Nb3C in Pmmn, Nb and C on each other's sites, charge: 0 by ML-r2SCAN meta-GGA => energy to exchange two nearby atoms 6.23 eV
Ni₂Pd in I4₁/amd, No. 141, pair of Pd_Ni and Ni_Pd antisite defects, charge: 0 by ML-r2SCAN meta-GGA => energy to exchange two nearby atoms 0.05 eV
Gd2WO5 in P21/c, Gd and W on each other's sites, charge: 0 by ML-r2SCAN meta-GGA => energy to exchange two nearby atoms 3.40 eV
Si2Cu5 in C2/m, Cu and Si on each other's sites, charge: 0 by ML-r2SCAN meta-GGA => energy to exchange two nearby atoms 0.37 eV
PoSe₂ in P3̄m1, No. 164, pair of Po_Se and Se_Po antisite defects, charge: 0 by ML-r2SCAN+rVV10 => energy to exchange two nearby atoms 1.39 eV
VZn₃Al₂ in P4/mmm, No. 123, Al–V exchange defect, charge: 0 by ML-r2SCAN meta-GGA => energy to exchange two nearby atoms 0.84 eV
Mg2CaBN3 in Cmme, Ca and Mg on each other's sites, charge: 0 by ML-r2SCAN meta-GGA => energy to exchange two nearby atoms 1.24 eV
Nd18Ti2Ir3O40 in R-3, Nd and Ir on each other's sites, charge: 0 by ML-r2SCAN meta-GGA => energy to exchange two nearby atoms 2.88 eV
Na₃AgSn₂Hg₂Se₈ in I4̄, No. 82, pair of Hg_Sn and Sn_Hg antisite defects, charge: 0 by ML-r2SCAN+rVV10 => energy to exchange two nearby atoms 0.84 eV
HfNb₃Ga₂Ir₆ in P2₁/c, No. 14, pair of Ir_Nb and Nb_Ir antisite defects, charge: 0 by ML-r2SCAN meta-GGA => energy to exchange two nearby atoms 1.37 eV
CaAs2O6 in Pbcn, Ca and As on each other's sites, charge: 0 by ML-r2SCAN meta-GGA => energy to exchange two nearby atoms 5.46 eV
Y9Mg9Ga2AgPt6 in R-3, Mg and Pt on each other's sites, charge: 0 by ML-r2SCAN meta-GGA => energy to exchange two nearby atoms 1.43 eV
zinc-blende Sn₀.₅Ge₀.₅, pair of Ge_Sn and Sn_Ge antisite defects, charge: 0 by ML-r2SCAN meta-GGA => energy to exchange two nearby atoms 0.05 eV
ScTa₃O₉ in P2₁/m, No. 11, pair of Sc_Ta and Ta_Sc antisite defects, charge: 0 by ML-r2SCAN meta-GGA => energy to exchange two nearby atoms 1.18 eV
Y3RhO7 in P212121, Y and Rh on each other's sites, charge: 0 by ML-r2SCAN+U => energy to exchange two nearby atoms 2.06 eV
tetragonal Ba₂MgSi₂O₇, pair of Mg_Si and Si_Mg antisite defects, charge: 0 by ML-r2SCAN meta-GGA => energy to exchange two nearby atoms 2.77 eV
ordered In₀.₂₅Ga₀.₇₅N in P6₃mc, No. 186, pair of In_Ga and Ga_In antisite defects, charge: 0 by ML-r2SCAN meta-GGA => energy to exchange two nearby atoms -0.15 eV
Hf₃Ti₂Ir₃ in P6₃/mcm, No. 193, pair of Ti_Hf and Hf_Ti antisite defects, charge: 0 by ML-r2SCAN meta-GGA => energy to exchange two nearby atoms 0.17 eV
Zr₄NiZn₃ in P4/mmm, No. 123, pair of Zn_Ni and Ni_Zn antisite defects, charge: 0 by ML-r2SCAN meta-GGA => energy to exchange two nearby atoms 0.02 eV
AlH₂P₃O₁₀·2H₂O in P2/c, No. 13, pair of H_P and P_H antisite defects, charge: 0 by ML-r2SCAN meta-GGA => energy to exchange two nearby atoms 3.78 eV
InSnTe₃ in P3̄1m, No. 162, pair of In_Sn and Sn_In antisite defects, charge: 0 by ML-r2SCAN+rVV10 => energy to exchange two nearby atoms 0.65 eV
Zr6FePd2 in P-62m, Zr and Pd on each other's sites, charge: 0 by ML-r2SCAN meta-GGA => energy to exchange two nearby atoms 1.24 eV
L21 HoAg₂In, pair of In_Ag and Ag_In antisite defects, charge: 0 by ML-r2SCAN meta-GGA => energy to exchange two nearby atoms 0.81 eV
CuSc3O6 in Ibca, Cu and Sc on each other's sites, charge: 0 by ML-r2SCAN meta-GGA => energy to exchange two nearby atoms 0.90 eV